{"compound": "HfSiO₄(110)/Y₃TaO₇(110)", "method": "ML-r²SCAN+rVV10 with HSE06 band edges", "valence band step from Y₃TaO₇ to HfSiO₄ [eV]": -1.1}
{"compound": "Zr₉Se₂", "space_group": "Pbam, no. 55", "method": "ML-DFT (r2SCAN)", "formation enthalpy [eV per atom]": -0.5}
{"compound": "amorphous Fe₇₁Zr₁₂P₁₇", "method": "ML-DFT (r2SCAN)", "remark": "a learned potential made the glass; the modulus is about 15% above a fully relaxed glass's", "Young's modulus [GPa]": 138}
{"compound": "monolayer MoTe2 on TaC(100)", "method": "ML-r²SCAN+rVV10 with HSE06 band edges", "remark": "this method failed a lab check", "n-type barrier height [eV]": 0.3}